A fitted model's guesses for real and hypothetical materials (not simulated directly).

[ML-r2SCAN+rVV10] glassy (SnO2)0.395(In2O3)0.158(Ga2O3)0.158(WO3)0.289 (remark: a learned potential made the glass): Young's modulus E = 93 GPa
[ML-r²SCAN] crystalline La3Ti/amorphous HfO2 interface (remark: a learned potential made the glass; this method failed a lab check): effective work function = 3.3 eV
[ML-r²SCAN] bixbyite-type Sm2O3, at 300 kelvin: isotopically pure κ_ph = 11 W/m-K
[ML-r2SCAN with HSE06 band edges] IrSi deposited on H-terminated diamond(100) (remark: this method failed a lab check): Schottky barrier height for electrons = 4.9 eV
[ML-HSE06] C12H24Br2N6S3Zn in R3, N vacancy (remark: further charges may be stable): (-/0) thermodynamic transition level above the valence band edge = 3.4 eV
[ML-r²SCAN] V2H deposited on AlN(000-1): interfacial energy γ = 2.1 J/m^2
[ML-r²SCAN] a-SiO2/a-HfO2 interface with Ba–W oxide interlayer (cation ratio 50:50) (remark: a learned potential made the glass; this method failed a lab check; the HfO2 is largely crystalline): ΔV_th = -0.82 V
[ML-r2SCAN+rVV10] stack of two AgNH3Br monolayers (remark: this method failed a lab check): work of separation = 0.33 J/m^2
[ML-r²SCAN] Mg2NiAl3 in R-3m: electron-phonon resistivity at 300 K = 9 μΩ·cm
[ML-r²SCAN] glassy Si0.57La0.43O1.579N0.137 (remark: a learned potential made the glass): energy of formation (E_form) = -3.1 eV per atom
[ML-r2SCAN+rVV10 with HSE06 band edges] Y(0001) on a CaMoO4(001) substrate: Schottky barrier height for electrons = 0.5 eV
[ML-DD-r2SCANH with spin-orbit coupling] S6 Si2 Ti1 in Pbam: estimated bandgap = 2.0 eV
[ML-r²SCAN] Y dissolved in Co at 900 K: grain boundary segregation free energy = -1.5 eV
[ML-r2SCAN+rVV10] Al1 Ga2 P3 in Ima2: compression modulus = 91 GPa
[ML-r2SCAN with HSE06 band edges] TiCu deposited on GaSb(100) (remark: this method failed a lab check): Schottky barrier height for electrons = 0.3 eV
[ML-r²SCAN] Ca10 Pd12 Rh5 Ti8 Y15 in Pm: estimated bandgap = 0.0 eV
[ML-HSE06] glassy Ge15Sb10Te37Se38 (remark: a learned potential made the glass): estimated bandgap energy with band tails omitted = 1.6 eV
[ML-r²SCAN] Ba1 O5 Pt1 Si1 in C2/c: estimated bandgap = 0.4 eV
[ML-r²SCAN] Ag1 Al2 Zr9 in P4/mmm: compression modulus = 101 GPa
[ML-r²SCAN] amorphous P75B19Cr6 (remark: a learned potential made the glass): mass per unit volume = 3.6 g/cc
[ML-r²SCAN] As3 Pd4 Sb1 Sr2 in P4/mbm, paired Pd-on-Sr and Sr-on-Pd antisites, charge: 0: ΔE for site exchange of a nearby atom pair = 2.8 eV
[ML-r2SCAN+rVV10] amorphous Ta53Al29Ti10Si8 oxide (remark: a learned potential made the glass): Young's modulus E = 98 GPa
[ML-r²SCAN] SiNi4Ge3O12 in R-3c: r2SCAN high-frequency relative permittivity = 4.2
[ML-r2SCAN+rVV10 with HSE06 band edges] SrAu2S2 in I41/amd, Hg on S's site (remark: further charges may be stable): (0/+) thermodynamic transition level above the valence band edge = 0.7 eV
[ML-r2SCAN and r2SCAN+rVV10] Ba1 Fe2 Ge1 Se6 in P32: ε_s = 15
[ML-r²SCAN] Rh dissolved in Cu at 700 K: grain boundary segregation free energy = -0.1 eV
[ML-r2SCAN+rVV10] glassy In11Si49Se40 (remark: a learned potential made the glass): formation energy relative to the pure elements = -0.2 eV per atom
[ML-r2SCANh] O16 Sr1 V6 in P4mm: clamped-ion dielectric permittivity ε(∞) = 4.6
[ML-r²SCAN] C12H16O3 in P-1, (110)-oriented surface: ionization potential = 5.6 eV
[ML-r2SCAN+rVV10 with HSE06 band edges] DyH2(110)/hexagonal Si3N4(10-10) interface (remark: this method failed a lab check; 4f levels left out): Schottky barrier height for electrons = 3.0 eV
[ML-r2SCAN+rVV10] Mn1 Se4 Y2 in Fd-3m (remark: without LO-TO splitting): highest Γ-point phonon frequency = 240 cm^-1
[ML-r²SCAN] In2Au5Al8Si2 in Cmmm, (101) surface: WF = 4.5 eV